Output of a DFT surrogate (not simulated directly)

La (001) on top of rutile-type IrO2 (101) / ML-r2SCAN+rVV10 (remark: this method failed a lab check) / interface separation energy 4.9 J m⁻²
cubic Nb3TiSr4O12 (Im-3m) / ML-r2SCAN+U / shear modulus G 99 GPa
monoclinic GaNaGe2S6(11-1) surface (Cc) / ML-r²SCAN / surface energy per unit area 0.3 J m⁻²
MoIr on InP(110) / ML-r²SCAN / interface energy per unit area 1.0 J m⁻²
rhombohedral Ba7ZrB6O18 (R-3), neutral zirconium vacancy, μ_Zr at the Zr-rich limit / ML-r²SCAN / defect formation enthalpy ΔHf 14.8 eV
ZrCr2N2 (Cmcm), (130) surface / an ML model of the study of adsorption in HSE06 (starting from r2SCAN's structures) / hybrid-DFT (HSE06) adsorption energy for *H -0.8 eV
Al (Fm-3m), dilute Cu solute / ML-r²SCAN / dissolution energy from the elemental solute -0.1 eV
FeNi3 (110) deposited on TiPtSn (110) / ML-r2SCAN+rVV10 with HSE06 band edges (remark: this method failed a lab check) / Schottky barrier Φn 0.7 eV
Al0.1875In0.8125P–InAs heterointerface, strained to InAs (001) / ML-HSE06 + SOC (remark: this method failed a lab check) / conduction-band edge of InAs above that of In0.8125Al0.1875P -0.7 eV
β-Ga2O3 (010) covered by YRh / ML-r2SCAN with HSE06 band edges (remark: this method failed a lab check) / Schottky barrier Φn 0.1 eV
amorphous SiO2/HfO2 interface modified by an oxide layer of 75 at.% Pm and 25 at.% Mo on a cation basis / ML-r²SCAN (remark: a learned potential made the glass; this method failed a lab check; the HfO2 is largely crystalline) / threshold voltage shift ΔVth -0.42 V
cubic Bi2Yb2O7 (Fd-3m) / ML-HSE06 / estimated VBM–CBM gap 0.0 eV
CrSb (0001) deposited on In5Cl9 (10-11) / ML-r2SCAN+rVV10 with HSE06 band edges (remark: this method failed a lab check) / Schottky barrier Φn 0.7 eV
amorphous Si18.3Zn8.8Al8B3O61.9 / ML-r²SCAN (remark: a learned potential made the glass) / low-frequency dielectric constant 6.1
cubic ZnS (110)/V2MoO8 (100) / ML-r2SCAN+rVV10 with HSE06 band edges / valence-band edge of ZnS above that of V2MoO8 1.1 eV
monoclinic SnRuGaTi (P21/c) / ML-r²SCAN (remark: without LO-TO splitting) / maximum zone-center phonon frequency (no LO-TO splitting) 279 1/cm